Machine-learning estimates.

## Nb2FeBO8 in C2/m
ML-r2SCAN+U results
electron effective mass: 7 m₀

## (103) Y6Co2Bi surface in Immm
ML-r²SCAN results
vacuum work function: 3.2 eV

## gallium in I41/amd, dilute solid solution of selenium
ML-r²SCAN results
solution energy referenced to the solute's elemental chemical potential: 0.4 eV

## BiXeF7 in P21/c, (11-1) surface, from the bulk band edges
ML-HSE results
E_vac − E_VBM: 10.5 eV

## (10-10) BeBi2O4 surface in P63mc
ML-r²SCAN results
E_vac − E_VBM: 5.2 eV

## (100) BaCaMgSbAs surface in Cmc21, from the bulk band edges
ML-HSE results
E_vac − E_VBM: 3.9 eV

## SrMg3Au2 in C2/m
ML-r²SCAN results
predicted energy gap: 0.0 eV

## InSiTe3(0001) covered by YAlO3(001)
ML-r2SCAN+rVV10 with HSE06 band edges results
Ev(YAlO3) - Ev(InSiTe3): -2.0 eV

## Sr6Ga6GePt2Au12 in I4/mmm
ML-r²SCAN results
compression modulus: 78 GPa

## ZrZn4 in Imma
ML-r²SCAN results
plasma energy: 3.7 eV

## GaB3O6 in P1
ML-r²SCAN results
E_f: -2.4 eV per atom

## (20-3) Rh2Co3 surface in C2/m
ML-r²SCAN results
vacuum work function: 4.9 eV

## YTaN2 in P63/mmc
ML-r²SCAN results
plasma energy: 1.0 eV

## Sr0.5Pb0.5Ti0.25Ge0.75O3–LaAlxSc1−xO3 (x = 0.5) heterointerface on a (001) CaHfO3 substrate
an ML model of a dielectric-dependent hybrid + SOC results
remark: this method failed a lab check
Ec(LaAl0.5Sc0.5O3) - Ec(Sr0.5Pb0.5Ti0.25Ge0.75O3): 2.6 eV

## melt-quenched amorphous SiO2-Al2O3-P2O5 (30 mol% Al2O3 and 3.3 mol% P2O5, balance SiO2)
ML-r²SCAN results
remark: a learned potential made the glass
static relative permittivity: 5.2

## BaMo4O8(PO4)2 in I-42m, Mo-site Nb
ML-r2SCAN with HSE06 band edges results
remark: further charges may be stable
acceptor level (0/-) above Ev: 2.3 eV